ML estimates for real and hypothetical materials (not first-principles results)

Calculations on SrZn2Al3 in P6/mmm with ML-r²SCAN yield a plasma frequency of 6.4 eV.
With ML-r2SCAN+U, we obtain for monoclinic Ce2BaK3O6 in C2/m a plasma frequency of 0.3 eV.
With ML-r²SCAN, we obtain for MgRh2Ga in P4/mmm a plasma frequency of 5.8 eV.
Calculations on Zr6AuIn in P4/mmm with ML-r²SCAN yield a plasma frequency of 3.2 eV.
With ML-r²SCAN, we obtain for triclinic Cu9Tl4Y3La9Ca3 in P-1 a plasma frequency of 1.6 eV.
Calculations on tetragonal Au2PdMg in P4/mmm with ML-r²SCAN yield a plasma frequency of 5.7 eV.
With ML-r²SCAN, we obtain for rhombohedral Ga2V4C8N9 in R-3m a plasma frequency of 1.3 eV.
Calculations on Ti8MnSn2 in Amm2 with ML-r²SCAN yield a plasma frequency of 1.5 eV.